crystal & symmetry & case & theory & remark & transition level above valence band (0/-1) [eV] \\
\hline
CaZn2Te3 & Cc & N on Te's site & ML-r²SCAN+rVV10 with HSE06 band edges & further charges may be stable & 0.22 \\
AgCu₂PS₄ & Pmn2₁ & N substitutional on S (N_S) & ML-r²SCAN with HSE06 band edges & further charges may be stable & 0.38 \\
BaBPO₅ & P3₂21 & N substitutional on O (N_O) & ML-DFT-HSE06 & further charges may be stable & 2.22 \\
AgHg₂GaS₄ & I4̄2m & Mg substitutional on Ga (Mg_Ga) & ML-r²SCAN with HSE06 band edges & further charges may be stable & 0.06 \\
ordered CdSiAs₀.₅P₁.₅ & C2 & Li substitutional on Cd (Li_Cd) & ML-DFT-HSE06 & further charges may be stable & 0.01 \\
CaAlF₅ & C2/c & Ti substitutional on Al (Ti_Al) & ML-r²SCAN with HSE06 band edges & further charges may be stable & 8.10 \\
Sc₂GeO₄ & Fd3̄m & Cr substitutional on Sc (Cr_Sc) & ML-r²SCAN+rVV10 with HSE06 band edges & further charges may be stable & 1.88 \\
SrS₃ & P4̄2₁m & As substitutional on S (As_S) & ML-DFT-HSE06 & further charges may be stable & 1.23 \\
Cu2WS4 & I-42m & N on S's site & ML-r²SCAN+rVV10 with HSE06 band edges & further charges may be stable & 0.92 \\
C₆H₂CdN₂O₄ & P2₁/c & H monovacancy (V_H) & ML-r²SCAN with HSE06 band edges & further charges may be stable & 2.87 \\
K₂BeSiS₄ & I4̄ & S monovacancy (V_S) & ML-r²SCAN with HSE06 band edges & further charges may be stable & 3.89 \\
Ag₃TaTe₄ & P4̄3m & Ta-on-Te antisite defect (Ta_Te) & ML-r²SCAN with HSE06 band edges & further charges may be stable & 1.08 \\